Rough figures, taken from calculations and perturbed at random

approximate HSE06 gives Pd_int with charge 0 in ZnS (zinc-blende) a migration barrier (in all three dimensions) of 0.21 eV.